Compound; Symmetry; Method; E_vac − E_VBM [eV]
Ba2KNpO5(132) slab; Immm; ML-r2SCAN meta-GGA; 2.5
Cu2MnS4Sn(211) slab; I-42m; ML-r2SCAN+rVV10; 5.4
GeO5V2(010) slab; P-1; ML-r2SCAN meta-GGA; 5.0
Mn3O8P2(100) slab; P4_332; ML-r2SCAN+U; 6.1